# Approximate values from a learned model for materials that may not exist (not first-principles results)

Task: estimate the ML-r2SCAN result for RaZr$_6$V$_4$O$_{10}$ in Ima2, no. 46.
Answer: bulk modulus B 180 GPa